Rough figures, taken from calculations and perturbed at random

Formula  Space group  System  Theory  Result
ferroelectric orthorhombic HfO2  -  Sr in place of one Hf atom paired with Sr on the Hf site  approximate HSE06  reaction energy gain for Sr_Hf(-1) + Sr_Hf(0) → Sr_Hf–Sr_Hf(-1) 0.65 eV
zinc-blende InP  -  complex of Cd in place of one In atom and a P atom occupying an In site  approximate HSE06  complex binding energy for total charge 0 0.4 eV
quartz-type GeO2  -  interstitially diffusing C [0]  approximate r2SCAN  hopping barrier for long-range diffusion (along [0 0 1]) 2.79 eV
Ge  Fd-3m  Ag_i with charge +1, diamond-cubic  approximate HSE06  rate-limiting migration barrier (in all three dimensions) 0.46 eV